Estimated by a model fitted to DFT

ML-r2SCAN+rVV10 gives a cubic hafnium oxide (111)/orthorhombic potassium aurate (011) junction a work of separation of 0.9 J/m². ML-r2SCAN+rVV10 gives a B1 erbium arsenide (100)/hexagonal Pt2Si3(10-10) junction a work of separation of 1.5 J/m². ML-r2SCAN+rVV10 gives cerium(111)/lithium gallate (010) (remark: this method failed a lab check: a work of adhesion's change between two substrates) a work of separation of 2.2 J/m². ML-r2SCAN+rVV10 predicts that a hexagonal hafnium diboride (10-11)/orthorhombic Ru2Si(010) junction has a work of separation of 4.4 J/m². ML-r2SCAN+rVV10 predicts that a cubic ZrRu(110)/3C-Ag(100) junction has a work of separation of 2.8 J/m². ML-r2SCAN+rVV10 predicts that P63/mmc Ti2GaN(0001) on Fm-3m Ac(111) has a work of separation of 2.6 J/m². ML-r2SCAN+rVV10 predicts that P-421c Pd4S(100) on Pnma PtSi(011) has a work of separation of 3.6 J/m². ML-r2SCAN+rVV10 predicts that a MAX-phase Zr2InN(0001)/orthorhombic Zr3AlN(001) junction has a work of separation of 3.5 J/m². ML-r2SCAN+rVV10 predicts that a γ-Ni(100)/hexagonal titanium(10-10) junction has a work of separation of 5.6 J/m². ML-r2SCAN+rVV10 predicts that an orthorhombic titanium digermanide (111)/monoclinic Ni3Sn4(100) junction has a work of separation of 2.5 J/m². ML-r2SCAN+rVV10 gives a monoclinic strontium metaniobate (010)/rhombohedral lanthanum aluminate (10-14) junction a work of separation of 1.9 J/m². ML-r2SCAN+rVV10 predicts that a monoclinic Ta2Te3(20-1)/β-TeO3(01-12) junction (remark: this method failed a lab check: work of separation) has a work of separation of 0.8 J/m². ML-r2SCAN+rVV10 predicts that a PbFCl-type NdSF(001)/cubic rubidium fluoride (100) junction has a work of separation of 0.4 J/m². ML-r2SCAN+rVV10 predicts that a cubic HfRu(100)/antifluorite dirhodium phosphide (100) junction has a work of separation of 5.6 J/m². ML-r2SCAN+rVV10 gives a trigonal tantalum hemicarbide (0001)/rhombohedral RbTmO2(10-11) junction (remark: this method failed a lab check: work of separation) a work of separation of 0.8 J/m². ML-r2SCAN+rVV10 gives a hexagonal yttrium diboride (11-20)/orthorhombic ScAlN2(110) [wurtzite (10-10)] junction (remark: this method failed a lab check: work of separation) a work of separation of 2 J/m². ML-r2SCAN+rVV10 gives vanadium(110)/magnesium gallate (001) (remark: this method failed a lab check: a work of adhesion's change between two substrates) a work of separation of 1.9 J/m². ML-r2SCAN+rVV10 predicts that a body-centered cubic tungsten(100)/Cu3Au-type NbIr3(100) junction has a work of separation of 6.2 J/m². ML-r2SCAN+rVV10 predicts that beryllium(0001)/Ti-terminated titanium silicon carbide (0001) (remark: this method has passed no lab check, and failed one on pairs that react) has a work of separation of 4.3 J/m². ML-r2SCAN+rVV10 predicts that an orthorhombic Y4C5(010)/anti-ThCr2Si2-type La2BiO2(101) junction has a work of separation of 1.6 J/m². ML-r2SCAN+rVV10 gives a cubic lanthanum monoselenide (100)/hexagonal chromium disilicide (10-10) junction (remark: this method failed a lab check: work of separation) a work of separation of 2.3 J/m². ML-r2SCAN+rVV10 predicts that P63mc CdBr2(0001) on Pnma SrY2O4(100) has a work of separation of 0.3 J/m². ML-r2SCAN+rVV10 predicts that an orthorhombic Ag3Sn(001)/orthorhombic RbO(011) junction (remark: this method failed a lab check: work of separation) has a work of separation of 0.5 J/m². ML-r2SCAN+rVV10 gives P63/mmc Ti3AlC2(0001) on Pnma IrSi(010) a work of separation of 4.9 J/m².